# Predictions of a model fitted to DFT for possibly hypothetical materials (not first-principles results)

| crystal | functional | remark | unrelaxed interfacial separation energy per unit area [J/m^2] |
|---|---|---|---|
| largely disordered Au3Lu/a-ZrO2, with 4.5 O/nm² at the interface | ML-r²SCAN | a learned potential made the glass | 4.41 |
| Pd3W/a-HfO2 | ML-r²SCAN | a learned potential made the glass | 1.25 |
| crystalline CrLu/a-HfSiO4, with 7 O/nm² at the interface | ML-r²SCAN | a learned potential made the glass | 2.56 |
| Sr3Ca/a-ZrO2 | ML-r²SCAN | a learned potential made the glass | 3.11 |
| Co3Hf/a-HfO2 | ML-r²SCAN | a learned potential made the glass | 3.04 |
| Mo3Pb/a-ZrO2 | ML-r²SCAN | a learned potential made the glass | 0.72 |
| crystalline RhW on amorphous ZrO2 | ML-r²SCAN | a learned potential made the glass | 2.86 |
| BaSb/a-Al2O3 | ML-r²SCAN | a learned potential made the glass | 1.37 |
| ReTa/a-ZrO2 | ML-r²SCAN | a learned potential made the glass | 3.64 |
| Nb3Mn/a-HfSiO4, with 4.5 O/nm² at the interface | ML-r²SCAN | a learned potential made the glass | 1.88 |
| crystalline Hf3Ti/a-ZrO2, with 2 O/nm² at the interface | ML-r²SCAN | a learned potential made the glass | 4.48 |
| VRu/a-ZrO2, with 4.5 O/nm² at the interface | ML-r²SCAN | a learned potential made the glass | 3.28 |